Surrogate-model predictions for materials that may not exist (not simulated directly).

Calculations on amorphous Fe84B11Ni5 with ML-r²SCAN (remark: a learned potential made the glass) yield a density of 7.54 g cm⁻³.
Calculations on NiHfF$_{6}$ (No. 12) with ML-r²SCAN+U+rVV10 yield an electron effective mass m* of 23.8 m_0.
With ML-r²SCAN+rVV10 with HSE06 band edges, we obtain for CoAl(110) on SnO2(110) (rutile structure) a Schottky barrier height for electrons of -0.31 eV.
Calculations on non-crystalline Ga$_{0.09}$Te$_{0.31}$Se$_{0.6}$ with ML-r²SCAN+rVV10 (remark: a learned potential made the glass) yield a Young modulus of 17.8 GPa.
With ML-r²SCAN with HSE06 band edges, we obtain for O vacancy in Ba2MnTiO6 (R3m) (remark: further charges may be stable) a (0/-1) level relative to the valence band maximum of 2.80 eV.
Calculations on the (100) surface of Pd4Al3Si (P21) with an ML model of the study of adsorption in HSE06+D4 (starting from r²SCAN's structures) yield an adsorption energy of sulfur from HSE06 with the D4 dispersion correction of -1.22 eV.
Calculations on bilayer SnTe2S6 with ML-r²SCAN+rVV10 (remark: this method failed a lab check) yield a reversible work of separation per unit interface area of 0.270 J m⁻².
With an ML model of a learned potential, we obtain for amorphous Ga26As12Si12Te36Se14 a density of 4.63 g cm⁻³.
With ML-r²SCAN, we obtain for amorphous SiO2/HfO2 with an oxide layer of 75% Tc and 25% Ac (remark: a learned potential made the glass; this method failed a lab check; the HfO2 is largely crystalline) a threshold voltage shift ΔV$_{th}$ of -0.377 V.
With ML-r²SCAN, we obtain for the Ge–Al exchange defect in CsAlGeO$_{4}$ (No. 33) (charge: 0) an energy cost of swapping two nearby atoms of 1.05 eV.
With ML-r²SCAN, we obtain for Y4Ga2O9 (P21/c) an isotropic average of the lattice thermal conductivity tensor at room temperature without isotopic disorder (phonon Boltzmann equation, r2SCAN meta-GGA) of 2.34 W/m·K.
With ML-HSE, we obtain for the (3-2-11) surface of AsOF (P-3) (from the bulk band edges) a valence band maximum below the vacuum level of 7.18 eV.